According to ML-r2SCAN, KRuO$_{2}$ (C2/m, No. 12) has a spectral position of the reflectivity minimum of 579 nm.

At the ML-r2SCAN+U shifted to the HSE06 gap level, Ni$_{3}$SiO$_{8}$ (P6$_{3}$mc, No. 186) shows an ideal solar cell efficiency for a 0.5 μm thick absorber with direct absorption only of 17.7 %.

At the ML-r2SCAN level, LaMg$_{2}$Sn$_{4}$Al (R-3m, No. 166) shows a √⟨v_F²⟩ of 8.5 ×10⁵ m/s.

According to ML-r2SCAN, Ta4CoSi (P4/mcc) has a cohesive energy of the solid of 7.27 eV atom⁻¹.

According to ML-r2SCAN, ScPt5Ag2 (P4/mmm) has a √⟨v_F²⟩ of 4.24 ×10⁵ m/s.

According to ML-HSE06, NaCdAu$_{3}$C$_{6}$N$_{6}$ (P6$_{3}$/m, No. 176) has an estimated direct gap E$_{g}$,dir with spin-orbit coupling included of 2.89 eV.

According to ML-r2SCAN, Rh$_{2}$SnIn (I4/mmm, No. 139) has a 700–1350 nm absorption cross section per volume of a sphere in water in the small-particle limit of 7.22 μm²/μm³.

According to ML-r2SCAN shifted to the HSE06 gap, Ce$_{2}$Te$_{7}$O$_{17}$Br$_{2}$ (P2/c, No. 13) has an index of refraction n for 589 nm light of 2.32.

According to ML-r2SCAN, Nb2Rh2InSb (I-42d) has a largest longitudinal component of the piezoelectric stress tensor in any direction of 1.01 C/m2.

At the ML-r2SCAN level, HfCuBe4 (I4/mmm) shows a √⟨v_F²⟩ of 5.62 ×10⁵ m/s.

At the ML-r2SCAN+U level, Sc3CoTe3Se3 (R-3) shows a magnetization of 0.008 T.